Estimates, from a fitted model

# ML-estimated Young's modulus [GPa]; ML-estimated Debye temperature [K]; ML-estimated polycrystalline bulk modulus [gigapascals]; ML-estimated room-temperature thermal conductivity [W/(cm K)]; ML-estimated formation enthalpy [eV/atom]
Hf4TiSb4C: 159 270 113 0.064 -0.77
Ho6Sc4Ge2O19: 208 480 176 0.0245 -3.58
Ca2InC0.5N0.5: 79 310 54 0.0441 -0.61
S5SiB2: 37.3 300 19.0 0.066 -0.64
Fe0.2Co0.8: 200 430 174 0.96 -0.04
Mo3C2: 412 620 327 0.225 -0.15
LaBi(AsO4)2: 116 350 116 0.0188 -2.04
TiSn2: 138 310 92 0.273 -0.34